# Approximate values from a learned model for real and hypothetical materials (not simulated directly)

We ran ML-r2SCAN+rVV10 on a neutral Sb vacancy in InSbSe<sub>3</sub> (R3m) (Sb-rich) and found that its ΔE<sub>f</sub> is 1.42 eV.
We ran ML-r2SCAN+rVV10 with HSE06 band edges on a Eu vacancy in EuK<sub>4</sub>P<sub>2</sub>S<sub>8</sub> (Ibam) (in the growth that favours it most) (remark: further charges may be stable) and found that its midgap formation energy is 0.47 eV.
When PdCu<sub>7</sub>Co<sub>8</sub>O<sub>48</sub> (P-1) is calculated with ML-DFT-r2SCAN, the bare plasma frequency ω<sub>pl</sub> is 0.68 eV.
We ran ML-r2SCAN+rVV10 with HSE06 band edges on the 1L SnS/Pt<sub>3</sub>Sn(111) interface (remark: this method failed a lab check) and found that its barrier height Φ<sub>Bn</sub> is 1.07 eV.